Surrogate-model predictions

When monoclinic InTaO4(010) deposited on tetragonal NiSi3P4(102) is calculated with ML-estimated r2SCAN+rVV10, the work of separation (WoS) is 1.4 J m⁻². When cubic VH2(110) deposited on orthorhombic TaB(010) is calculated with ML-estimated r2SCAN+rVV10, the work of separation (WoS) is 3.9 J m⁻². We ran ML-estimated r2SCAN+rVV10 on tetragonal WSi2(101) deposited on rhombohedral LiNbO3(11-20) (remark: this method failed a lab check: work of separation) and found that its work of separation (WoS) is 1.2 J m⁻². When the LaPO4(010)/Sr(001) interface is calculated with ML-estimated r2SCAN+rVV10 (remark: this method failed a lab check: a work of adhesion's change between two substrates), the interfacial cleavage energy is 0.6 J m⁻².